# A fitted model's guesses (not calculations)

formula  method  remark  electron barrier [eV]
Mo2B(001) contact on orthorhombic SrZrO3(010)  ML-r2SCAN+rVV10 with HSE06 band edges  this method failed a lab check  1.6
TiN(100) contact on Bi2OS2(001)  ML-r2SCAN+rVV10 with HSE06 band edges  this method failed a lab check  -0.7
Pnma Ir2Si(100) on F-43m AlSb(110)  ML-r2SCAN+rVV10 with HSE06 band edges  this method failed a lab check  1.0
ZrSi2(010) contact on SrTiN2(001)  ML-r2SCAN+rVV10 with HSE06 band edges  this method failed a lab check  0.2
CoGe2(110) contact on Ca4As2O(001), coincidence cell 2  ML-r2SCAN+rVV10 with HSE06 band edges  this method failed a lab check  0.8
Nb(110) contact on RbH(100)  ML-r2SCAN+rVV10 with HSE06 band edges  this method failed a lab check  0.3
P63/mmc La(0001) on C2/c Er2SiO5(10-1)  ML-r2SCAN+rVV10 with HSE06 band edges  this method failed a lab check; 4f levels left out  1.4
Rh(111) contact on Cu2ZnSiS4(110)  ML-r2SCAN+rVV10 with HSE06 band edges  this method failed a lab check  1.6
V5Si3(110) contact on Sc2O2S(0001)  ML-r2SCAN+rVV10 with HSE06 band edges  this method failed a lab check  0.7
Fd-3m LiGa(111) on Cmce LaOS(111)  ML-r2SCAN+rVV10 with HSE06 band edges  this method failed a lab check  1.1
Pm-3m FeCo(110) on P63mc AlN(10-10)  ML-r2SCAN+rVV10 with HSE06 band edges  this method failed a lab check  3.0
HoMg(100) contact on Bi2OS2(001)  ML-r2SCAN+rVV10 with HSE06 band edges  this method failed a lab check; 4f levels left out  -0.4
PtGe(011) contact on InGaO3(0001)  ML-r2SCAN+rVV10 with HSE06 band edges  this method failed a lab check  -0.1
Co2FeAl(110) contact on LaSb5O12(10-14)  ML-r2SCAN+rVV10 with HSE06 band edges  this method failed a lab check  1.6
Au(111) contact on La2SiO5(010), coincidence cell 3  ML-r2SCAN+rVV10 with HSE06 band edges  this method failed a lab check  3.6
BaAg5(0001) contact on cubic C(110)  ML-r2SCAN+rVV10 with HSE06 band edges  this method failed a lab check  4.0
Co2MnGe(110) contact on Ag3AsS4(010)  ML-r2SCAN+rVV10 with HSE06 band edges  this method failed a lab check  0.6
NbPd3(112) contact on AlInAs2(100) [zincblende (110)]  ML-r2SCAN+rVV10 with HSE06 band edges  this method failed a lab check  0.5
Pm-3m SrMg(100) on F-43m BN(100)  ML-r2SCAN+rVV10 with HSE06 band edges  this method failed a lab check  2.8
TaAs2(20-1) contact on YOF(0001)  ML-r2SCAN+rVV10 with HSE06 band edges  this method failed a lab check  3.5
LaCuO3(01-12) contact on AlP(100)  ML-r2SCAN+rVV10 with HSE06 band edges  this method failed a lab check  1.2
Fm-3m Au(100) on Cmcm YBO3(100)  ML-r2SCAN+rVV10 with HSE06 band edges  this method failed a lab check  4.1
ThP(100) contact on HgCdO2(11-1)  ML-r2SCAN+rVV10 with HSE06 band edges  this method failed a lab check  -0.1
YPt3(100) contact on HfSiO4(101), coincidence cell 3  ML-r2SCAN+rVV10 with HSE06 band edges  this method failed a lab check  3.3